- lithium iodide (100) on monoclinic HZO (001) [ferroelectric hafnia (100)]: ML-r²SCAN+rVV10 shortest nearest-neighbour distance across the interface 1.88 Å
- tantalum (110) on Cu3Sn (001): ML-r²SCAN+rVV10 shortest nearest-neighbour distance across the interface 2.63 Å
- Pbca ZnSb(010) on Pbcn BiVO4(010): ML-r²SCAN+rVV10 shortest nearest-neighbour distance across the interface 2.02 Å
- platinum (100) on CaPtO3 (011): ML-r²SCAN+rVV10 shortest nearest-neighbour distance across the interface 2.03 Å
- InGaO3 (10-12) on aluminum nitride (11-20): ML-r²SCAN+rVV10 shortest nearest-neighbour distance across the interface 1.77 Å
- iridium triphosphide (110) on Ag2BaS2 (10-11): ML-r²SCAN+rVV10 shortest nearest-neighbour distance across the interface 2.26 Å
- V3Sn (110) on silica (100) (P41212): ML-r²SCAN+rVV10 shortest nearest-neighbour distance across the interface 1.92 Å
- P31c Ge3N4(10-10) on F-43m ScPdSb(110), fit 2: ML-r²SCAN+rVV10 shortest nearest-neighbour distance across the interface 2.02 Å